A fitted model's guesses for known or invented materials (not first-principles results).

When CuSnBiBO6 (R-3c) is calculated with ML-PBEsol+U, the static dielectric constant is 25.8.
When Cs₅Mg₁₄Cd₂₁Te₃Se₃₅ (#12) is calculated with ML-r2SCAN and HSE06, the static dielectric constant is 9.6.
We ran ML-DFT (r2SCAN) on Cs₄CdBi₃Sb₂As₃ (#2) and found that its static dielectric constant is 11.5.
We ran ML-r2SCAN+D4 on LiI (#129) and found that its static dielectric constant is 6.27.